1. SrWRhO6 in P312: ML-r2SCAN mean electron mass 8.0 electron masses
2. InGa₂ in I4/mmm: ML-r2SCAN resistivity at 300 K 9.3 μΩ cm
3. YSi3N5 in P212121: ML-HSE06 electronic permittivity 4.52
4. BL HfSiGe: ML-r2SCAN+rVV10 (remark: this method failed a lab check) work of separation 0.454 J/m²
5. TiZn (1 1 0) in Pm-3m: ML-r2SCAN surface energy 2.00 J/m²
6. ordered Ra₂SrHf₂.₅Ti₀.₅O₉ in Amm2: ML-r2SCAN electronic permittivity 4.45
7. Rb₂PuInBr₂Cl₄ in P2₁/c: ML-r2SCAN+U energy of formation -1.98 eV per atom
8. GdICl₂ in P2₁/m: ML-r2SCAN energy of formation -2.30 eV per atom
9. NaCo₂NbTe₄ (0 1 0) in Ama2: ML-r2SCAN+rVV10 ionization potential 4.30 eV
10. Co in Pm-3n, isolated Ru impurity: ML-r2SCAN heat of solution from its element 0.54 eV
11. SrAg₂SiS₄ (2-1-13) in R3: ML-r2SCAN surface energy 0.39 J/m²
12. YLiSe₂ in P3m1: ML-r2SCAN mean electron mass 0.64 electron masses
13. BiScO₄ in Cmmm, N_O defect: ML-r2SCAN with HSE06 band edges (remark: further charges may be stable) transition level above valence band (+1/0) 0.90 eV
14. largely disordered Tl₃Ta/a-Al₂O₃ gate stack, with 2 interfacial O atoms per nm²: ML-r2SCAN (remark: a learned potential made the glass) unrelaxed work of separation 1.45 J/m²
15. BaHf₈NbSc₂₆AlO₅ (0 0 1) in I4mm: ML-RPBE adsorption energy of C by RPBE 1.41 eV
16. non-crystalline yttrium silicon aluminum oxide (Y₀.₅₃Si₀.₃₉Al₀.₀₈O₁.₆₉₅): ML-r2SCAN with HSE06's shift (remark: a learned potential made the glass; this method failed a lab check) estimated Tauc gap 6.13 eV